compound; space group; system; theory; remark; result
amorphous Sb50Al50 oxide; -; -; an ML model of a learned potential; -; density 3.99 g/cm3
amorphous 68Ga₂O₃–18In₂O₃–14Ta₂O₅ (mol%); -; -; ML-r²SCAN+rVV10; a learned potential made the glass; density 6.08 g/cm3
junction between CdSe and InAs, coherently strained to (001)-oriented ZnTe; -; -; ML-HSE06 with spin–orbit coupling; this method failed a lab check; conduction band discontinuity ΔEc (positive if higher in InAs) -0.27 eV
tetragonal CsAgO; I4/mmm; N-for-O substitution; ML-hybrid DFT (HSE06); further charges may be stable; (0/-) charge transition level above the VBM 2.31 eV
ZrTe₅(010) on an YScO₃(100) substrate, coincidence cell 2; -; -; ML-r²SCAN+rVV10 with HSE06 band edges; this method failed a lab check; n-SBH 3.90 eV
tetragonal Hf₃Fe₂Au; P4/mmm; (1 1 2) face; ML-DFT (r2SCAN); -; work function φ 4.06 eV
cubic Ba₂CoHfO₆; Fm3̄m; -; ML-r²SCAN+U; -; formation energy -2.77 eV/atom
Al2InP3; F-43m; -; ML-r²SCAN+U+rVV10; -; shear modulus 43.6 GPa